Output of a DFT surrogate for real and hypothetical materials (not first-principles results):

compound & symmetry & theory & estimated VBM–CBM gap [eV] \\
\hline
Na4Ge3B3P2IO17 & P-1 & ML-HSE & 4.80 \\
Y$_{2}$Ni$_{3}$P$_{4}$ & No. 115 & ML-HSE & 0.00 \\
KMnInF$_{6}$ & No. 63 & ML-HSE & 3.85 \\
Mg3Sn2S7 & Pbam & ML-HSE & 1.83 \\
SnGeClF$_{3}$ & No. 39 & ML-DD-r2SCANH with spin-orbit coupling & 5.58 \\
GaTaTe & No. 129 & ML-HSE & 0.00 \\
Sr$_{2}$Al$_{2}$Se$_{5}$ & No. 164 & ML-HSE & 1.37 \\
Y$_{4}$GaS$_{2}$ & No. 63 & ML-HSE & 0.00 \\
Na$_{2}$Ge$_{2}$O$_{5}$ & No. 14 & ML-HSE & 4.89 \\
CsKWSe$_{4}$ & No. 11 & ML-HSE & 2.15 \\
K$_{12}$SiSe$_{3}$F$_{10}$ & No. 65 & ML-HSE & 3.38 \\
MgAl2SiC3 & Pnma & ML-HSE & 2.82 \\